# Learned estimates of DFT results for known or invented materials (not calculations)

According to ML-r2SCAN+rVV10, a Cmc21 Ag5SbS4 (010)/P-4m2 InGaP2 (112) [zincblende (110)] junction has an interface dipole potential step ΔV of 0.32 eV.